Machine-learning estimates, not calculations

ML-r2SCAN+rVV10 run on Fm-3m Cu(100) on P4/nmm BiOI(001) (remark: this method failed a lab check: work of separation) finished: work of separation per unit area = 0.6 J/m^2
ML-r2SCAN+rVV10 run on monoclinic MoO2(10-1) on top of BeO(0001)A (remark: this method failed a lab check: work of separation) finished: work of separation per unit area = 3.78 J/m^2